Machine-learning estimates, not calculations

- antiferrodistortive strontium titanium oxide, Sr-site Li complexed with Sr-site Ta (LiSr–TaSr): surrogate HSE06 binding energy (positive if they attract) (Li_Sr(-1) + Ta_Sr(+3) → Li_Sr–Ta_Sr(+2)) 0.24 eV
- cubic diamond (carbon), substitutional B complexed with substitutional Si (BC–SiC): ML-predicted HSE06 (remark: shallow levels aren't counted) transition level above valence band (+1/0) 0.29 eV
- 2H-MoS2 (P63/mmc), C on S's site next to Sn on Mo's site: estimated HSE06 binding energy (positive if they attract) (C_S(0) + Sn_Mo(-1) → C_S–Sn_Mo(-1)) 0.61 eV
- zinc-blende Si0.5Ge0.5, Ge-site Ag complexed with an interstitial K atom (Ag_{Ge}–K_{i}), ordered alloy phase: ML-predicted HSE06 binding energy (positive if they attract) (Ag_Ge(-2) + K_i(+1) → Ag_Ge–K_i(-1)) 0.97 eV
- monoclinic zirconium oxide (No. 14), interstitial vanadium diffusion, doubly positive: ML-predicted r2SCAN migration barrier 2.76 eV
- α-aluminium oxide, Al-site Cu complexed with an interstitial vanadium atom: estimated HSE06 binding energy (positive if they attract) (Cu_Al(-2) + vanadium_i(0) → Cu_Al–vanadium_i(-2)) 0.97 eV
- polar orthorhombic hafnium dioxide (No. 29), Fe_{i} migration, net charge 0: surrogate r2SCAN migration barrier 1.58 eV
- gallium(III) nitride, Ga-site vacancy complexed with an interstitial Li atom (V_{Ga}–Li_{i}): ML-HSE06 binding energy (positive if they attract) (v_Ga(-1) + Li_i(+1) → v_Ga–Li_i(0)) 1.84 eV
- aluminium nitride, Al-site Ge complexed with an interstitial Mn atom (Ge_{Al}–Mn_{i}): surrogate HSE06 binding energy (positive if they attract) (Ge_Al(+1) + Mn_i(0) → Ge_Al–Mn_i(+1)) 0.22 eV
- gallium(III) arsenide, Ga-site Hf complexed with Ga-site Zr (HfGa–ZrGa): estimated HSE06 binding energy (positive if they attract) (Hf_Ga(+1) + Zr_Ga(+1) + 2 e⁻ → Hf_Ga–Zr_Ga(0)) -0.09 eV
- zinc(II) oxide, Zn-site Ta complexed with an interstitial Li atom (Ta_{Zn}–Li_{i}): ML-HSE06 binding energy (positive if they attract) (Ta_Zn(+3) + Li_i(+1) → Ta_Zn–Li_i(+4)) -1.35 eV
- wurtzite beryllia (No. 186), Be-site Zr complexed with a Be-site vacancy (ZrBe–VBe): ML-estimated HSE06 (remark: shallow levels aren't counted) transition level above valence band (+2/+1) 0.78 eV
- SnO (P4/nmm), Be migration by the interstitial mechanism, tetragonal, charge +2: surrogate r2SCAN migration barrier 0.74 eV
- 2H-tungsten disulphide (No. 194), S-site F complexed with W-site Na (FS–NaW): estimated HSE06 binding energy (positive if they attract) (F_S(+1) + Na_W(-1) → F_S–Na_W(0)) 2.24 eV
- CuAu-I ordered InGaAs2 (P-4m2), Si on In's site next to Zn on In's site, an ordered alloy: ML-estimated HSE06 binding energy (positive if they attract) (between neutral defects) 0.88 eV
- germanium, substitutional Zn complexed with an interstitial O atom (Zn_{Ge}–O_{i}): surrogate HSE06 binding energy (positive if they attract) (Zn_Ge(-2) + O_i(0) + 2 h⁺ → Zn_Ge–O_i(0)) 0.21 eV